ML-r²SCAN+rVV10 gives NbAu2AgTe4 (P-42m) (temperature: 300) a r2SCAN-BTE orientationally averaged lattice thermal conductivity at 300 K in the isotopically pure limit of 2.34 W/mK.
ML-r²SCAN+rVV10 with HSE06 band edges predicts that a hexagonal Ti(0001) contact to monoclinic HfZrO4(001) [ferroelectric hafnia (100)] (remark: this method failed a lab check) has an electron injection barrier of 1.06 eV.
ML-r2SCAN gives LaSc4Cu3Si2S13 (P2/m) a formation energy per atom of -1.50 eV/atom.
ML-PBEsol gives Ni3Y14Te2P11 (Fmmm) a formation energy per atom of -1.46 eV/atom.
ML-r²SCAN with HSE06's shift predicts that glassy Ba15.9Si15.1B9.8O55.6N3.5 (remark: a learned potential made the glass; this method failed a lab check) has a predicted Tauc gap energy ET of 5.64 eV.
ML-r²SCAN with HSE06 band edges predicts that the interface between VRh and CdSe(0001) (remark: this method failed a lab check) has an electron injection barrier of -0.27 eV.
ML-HSE06 predicts that RaNd2S4 (Cmcm) has a shear modulus of 26.3 GPa.
ML-r²SCAN with HSE06 band edges predicts that germanium on the tin site (Ge_Sn) in SnCd2GeAs4 (I-4) (growth conditions giving the lowest defect formation energy) (remark: further charges may be stable) has a formation energy (EF = Eg/2) of 0.01 eV.
ML-r2SCAN gives W3Y4Sr2O2 (I4/mmm) a compression modulus of 73 GPa.
ML-r²SCAN+rVV10 gives CdNiBa (P-6m2) a formation energy per atom of -0.03 eV/atom.
ML-r²SCAN+U predicts that Ru2NiBa3O9 (P-3m1) has a hole effective mass mh* of 4.6 m_0.
ML-r²SCAN with HSE06 band edges predicts that substitutional fluorine on the oxygen site (F_O) in YScCu2O4 (P-3m1) (remark: further charges may be stable) has a (0/+1) level relative to the valence band maximum of 2.64 eV.
ML-r2SCAN gives SnFeInK2O6 (P-1) a hole effective mass mh* of 7.4 m_0.
ML-r2SCAN predicts that the (010) facet of BiZnCuTlTe4 (Pc) has a VBM depth below vacuum of 4.84 eV.
ML-HSE06 + spin-orbit coupling predicts that the Ga0.375Al0.625As/Ga0.5625Al0.4375As heterojunction (substrate: AlAs0.8125Sb0.1875(001)) (remark: this method failed a lab check) has a conduction band lineup (Al0.4375Ga0.5625As measured from Al0.625Ga0.375As) of -0.01 eV.
ML-HSE06 predicts that the (001) facet of Cu2Mg3O5 (Immm) (from the bulk band edges) has a VBM depth below vacuum of 5.14 eV.
ML-r2SCAN gives glassy Si32.7Sc3.6O49N14.6 (remark: a learned potential made the glass) an energy of formation of -2.47 eV/atom.
ML-r2SCAN predicts that the (11-22) facet of Ti4CN (P-6m2) has a workfunction of 3.65 eV.
ML-r²SCAN+rVV10 predicts that InSb6Se8 (R-3) has a plasma energy ħω_p of 1.55 eV.
ML-r2SCAN predicts that the (110) surface of Hf2Ga (I4/mcm) has a workfunction of 3.53 eV.
ML-r²SCAN+rVV10 with HSE06 band edges gives ML WSSe (Se side down)/Rh(110) (remark: this method failed a lab check) an electron injection barrier of 1.08 eV.
ML-HSE06 predicts that HfCaBaO4 (Pnma) has a predicted bandgap energy of 5.00 eV.
ML-r2SCAN gives the Ge–Mn exchange defect in Mn5Ge2 (Ibam) (charge: 0) a formation energy of a close antisite pair of 1.66 eV.
ML-r2SCAN predicts that the (001) facet of In6ZrMg (P4/mmm) has a workfunction of 4.00 eV.